Approximate values from a learned model for known or invented materials:

Os3Hf in contact with SiO2 | ML-r2SCAN (remark: a learned potential made the glass) | W_sep (unrelaxed) 1.86 J/m²
crystalline Hf3TiN4 in contact with ZrO2, with 7 interfacial O atoms per nm² | ML-r2SCAN (remark: a learned potential made the glass) | W_sep (unrelaxed) 5.38 J/m²